K₂Cs₃AtO₆ (C2/m) by ML-r2SCAN => effective mass of a hole (m*h) 8 m_e
Lu₆Po₃Te₂S₄ (Immm) by ML-r2SCAN+rVV10 => effective mass of a hole (m*h) 0.4 m_e
InY₂Rb₃O₆ (C2/m) by ML-r2SCAN => effective mass of a hole (m*h) 4 m_e
C₂₀H₂₂F₂CuN₂O₂ (P-1) by ML-r2SCAN+rVV10 => effective mass of a hole (m*h) 20 m_e
HgCdTl₂Cl₆ (Fm-3m) by ML-r2SCAN+U+rVV10 => effective mass of a hole (m*h) 1.0 m_e
Cd₆Sr₃Ra₂BaF₂₄ (Pma2) by ML-r2SCAN => effective mass of a hole (m*h) 4 m_e
Bi₂LaO₄Cl (I422) by ML-r2SCAN => effective mass of a hole (m*h) 1.5 m_e
Cu₂SiO₄ (Pnma) by ML-r2SCAN+U => effective mass of a hole (m*h) 6 m_e